Machine-learning estimates, not calculations

Q: What does ML-estimated r2SCAN+rVV10 give for AgMg(110) deposited on MgF2(110) (remark: this method failed a lab check: a work of adhesion's change between two substrates)?
A: The work of separation is 0.6 J/m^2.

Task: estimate the ML-estimated r2SCAN+rVV10 result for Pd3Sn(100) (Pm-3m)/LaMg2(100) (Fd-3m).
Answer: work of separation 3.4 J/m^2

Q: What does ML-estimated r2SCAN+rVV10 give for LaRh(010) (Cmcm)/YGe3(001) (Cmcm)?
A: The work of separation is 1.9 J/m^2.

Q: What does ML-estimated r2SCAN+rVV10 give for P213 CoSi(111) on P63mc CdBr2(0001) (remark: this method failed a lab check: work of separation)?
A: The work of separation is 0.5 J/m^2.

Q: What does ML-estimated r2SCAN+rVV10 give for CoPt(100) (P4/mmm)/NiTiO3(0001) (R-3) (remark: this method failed a lab check: work of separation)?
A: The work of separation is 1.5 J/m^2.

Task: estimate the ML-estimated r2SCAN+rVV10 result for FeNi(101) (P4/mmm)/Cs(111) (Im-3m).
Answer: work of separation 0.8 J/m^2

Q: What does ML-estimated r2SCAN+rVV10 give for P21/m ZrTe3(10-1) on F-43m BP(110) (remark: this method failed a lab check: work of separation)?
A: The work of separation is 0.7 J/m^2.

Q: What does ML-estimated r2SCAN+rVV10 give for PrMg(100) (Pm-3m)/ZrRu(111) (Pm-3m)?
A: The work of separation is 3.5 J/m^2.

Task: estimate the ML-estimated r2SCAN+rVV10 result for Fm-3m Rh(110) on P4/nmm HfSiS(001).
Answer: work of separation 2.1 J/m^2

Q: What does ML-estimated r2SCAN+rVV10 give for Ac(111) (Fm-3m)/TiRe(111) (Pm-3m)?
A: The work of separation is 3.3 J/m^2.

Q: What does ML-estimated r2SCAN+rVV10 give for Sb2TeSe2(0001) (R3m)/TlErS2(0001) (R-3m)?
A: The work of separation is 0.2 J/m^2.

Task: estimate the ML-estimated r2SCAN+rVV10 result for P4/mmm K2PtCl4(001) on Fd-3m Lu2Ti2O7(100).
Answer: work of separation 0.8 J/m^2